According to ML-r2SCAN, an isolated Al impurity in fcc Mg has a solution energy E_sol (elemental solute reference) of -0.1 eV.